# Neural-network predictions for known or invented materials

We ran ML-r²SCAN+rVV10 with HSE06 band edges on cubic GaSb(110) on rhombohedral RbSmS<sub>2</sub>(11-20), fit 2 (remark: 4f levels left out) and found that its valence offset (film less substrate) is 2.0 eV.
When monoclinic Bi<sub>2</sub>O<sub>3</sub>(010) on orthorhombic LaRhO<sub>3</sub>(110) is calculated with ML-r²SCAN+rVV10 with HSE06 band edges, the valence offset (film less substrate) is -0.6 eV.
When Immm Rb2PtS2(001) on I4/mmm Sr2ZnN2(001) is calculated with ML-r²SCAN+rVV10 with HSE06 band edges, the valence offset (film less substrate) is -1.1 eV.
When tetragonal CdGeAs<sub>2</sub>(110) on orthorhombic RuSb<sub>2</sub>(010) is calculated with ML-r²SCAN+rVV10 with HSE06 band edges, the valence offset (film less substrate) is 0.3 eV.
We ran ML-r²SCAN+rVV10 with HSE06 band edges on rhombohedral AlF<sub>3</sub>(10-11) on tetragonal CuBSe<sub>2</sub>(101) and found that its valence offset (film less substrate) is -6.8 eV.
When orthorhombic CoAsS(010) on tetragonal Si<sub>3</sub>Ge(112) [diamond structure (110)] is calculated with ML-r²SCAN+rVV10 with HSE06 band edges, the valence offset (film less substrate) is -0.7 eV.
We ran ML-r²SCAN+rVV10 with HSE06 band edges on trigonal ZrS<sub>2</sub>(0001) on orthorhombic MgSiN<sub>2</sub>(010) and found that its valence offset (film less substrate) is 0.1 eV.
We ran ML-r²SCAN+rVV10 with HSE06 band edges on cubic NaBr(100) on cubic Na<sub>2</sub>O(110) and found that its valence offset (film less substrate) is -1.5 eV.
We ran ML-r²SCAN+rVV10 with HSE06 band edges on cubic CaO(100) on cubic K<sub>2</sub>SiF<sub>6</sub>(111) and found that its valence offset (film less substrate) is 5.0 eV.
When tetragonal AlGaAs<sub>2</sub>(112) [zincblende (110)] on tetragonal BaZrN<sub>2</sub>(001) is calculated with ML-r²SCAN+rVV10 with HSE06 band edges, the valence offset (film less substrate) is -1.0 eV.
When rhombohedral RbTmO<sub>2</sub>(10-11) on tetragonal TlInSe<sub>2</sub>(110) is calculated with ML-r²SCAN+rVV10 with HSE06 band edges (remark: 4f levels left out), the valence offset (film less substrate) is -1.7 eV.
When cubic ScN(100) on tetragonal SrTiO<sub>3</sub>(100) is calculated with ML-r²SCAN+rVV10 with HSE06 band edges, the valence offset (film less substrate) is 1.9 eV.
When orthorhombic MgGeN<sub>2</sub>(010) on cubic InAs(110) is calculated with ML-r²SCAN+rVV10 with HSE06 band edges, the valence offset (film less substrate) is -1.7 eV.
We ran ML-r²SCAN+rVV10 with HSE06 band edges on Fm-3m K2Se(110) on P63/mmc WSe2(0001) and found that its valence offset (film less substrate) is 0.1 eV.
We ran ML-r²SCAN+rVV10 with HSE06 band edges on trigonal Ge<sub>3</sub>N<sub>4</sub>(10-10) on rhombohedral RbNdSe<sub>2</sub>(10-14) (remark: 4f levels left out) and found that its valence offset (film less substrate) is -0.7 eV.
We ran ML-r²SCAN+rVV10 with HSE06 band edges on orthorhombic YScO<sub>3</sub>(100) on tetragonal BiOCl(001) and found that its valence offset (film less substrate) is 1.0 eV.
When monoclinic TiS<sub>3</sub>(10-1) on rhombohedral CrGeTe<sub>3</sub>(0001) is calculated with ML-r²SCAN+rVV10 with HSE06 band edges, the valence offset (film less substrate) is -0.3 eV.
We ran ML-r²SCAN+rVV10 with HSE06 band edges on R-3c InBO3(10-11) on Pca21 CoAsS(010) and found that its valence offset (film less substrate) is -2.1 eV.
We ran ML-r²SCAN+rVV10 with HSE06 band edges on cubic BaF<sub>2</sub>(110) on trigonal BaMg<sub>2</sub>Bi<sub>2</sub>(10-11), fit 2 and found that its valence offset (film less substrate) is -6.7 eV.
When rhombohedral AlF<sub>3</sub>(10-14) on tetragonal CuInTe<sub>2</sub>(110) is calculated with ML-r²SCAN+rVV10 with HSE06 band edges, the valence offset (film less substrate) is -7.1 eV.
We ran ML-r²SCAN+rVV10 with HSE06 band edges on cubic GaN(110) on monoclinic Ba<sub>2</sub>TiO<sub>4</sub>(010) and found that its valence offset (film less substrate) is 0.9 eV.
When cubic CaF<sub>2</sub>(111) on hexagonal CdSe(0001)A is calculated with ML-r²SCAN+rVV10 with HSE06 band edges, the valence offset (film less substrate) is -4.3 eV.
When Fm-3m CaO(100) on P-4m2 Ga2AsP(100) [zincblende (110)] is calculated with ML-r²SCAN+rVV10 with HSE06 band edges, the valence offset (film less substrate) is -2.1 eV.
When tetragonal ZnIn<sub>2</sub>Te<sub>4</sub>(100) on orthorhombic K<sub>2</sub>S<sub>3</sub>(110) is calculated with ML-r²SCAN+rVV10 with HSE06 band edges, the valence offset (film less substrate) is -0.2 eV.
We ran ML-r²SCAN+rVV10 with HSE06 band edges on tetragonal InGaP<sub>2</sub>(001) [zincblende (100)] on cubic RuGe(100) and found that its valence offset (film less substrate) is -0.5 eV.
When orthorhombic Sr<sub>3</sub>Sn<sub>2</sub>O<sub>7</sub>(100) on rhombohedral Bi<sub>2</sub>GeTe<sub>4</sub>(0001) is calculated with ML-r²SCAN+rVV10 with HSE06 band edges, the valence offset (film less substrate) is -0.9 eV.
We ran ML-r²SCAN+rVV10 with HSE06 band edges on cubic Na<sub>2</sub>O(110) on cubic NaCl(100) and found that its valence offset (film less substrate) is 2.3 eV.
When I41/amd CaCrO4(100) on R-3m RbErO2(0001) is calculated with ML-r²SCAN+rVV10 with HSE06 band edges (remark: 4f levels left out), the valence offset (film less substrate) is -2.7 eV.
We ran ML-r²SCAN+rVV10 with HSE06 band edges on SiC(100) (F-43m) on cubic La<sub>2</sub>O<sub>3</sub>(110) and found that its valence offset (film less substrate) is 1.8 eV.
When cubic BaSnO<sub>3</sub>(100) on tetragonal AgGaS<sub>2</sub>(101) is calculated with ML-r²SCAN+rVV10 with HSE06 band edges, the valence offset (film less substrate) is -1.6 eV.
When cubic KCl(100) on rhombohedral GaF<sub>3</sub>(01-12) is calculated with ML-r²SCAN+rVV10 with HSE06 band edges, the valence offset (film less substrate) is 5.0 eV.
When cubic NaBr(100) on cubic CsHgF<sub>3</sub>(100) is calculated with ML-r²SCAN+rVV10 with HSE06 band edges, the valence offset (film less substrate) is 0.3 eV.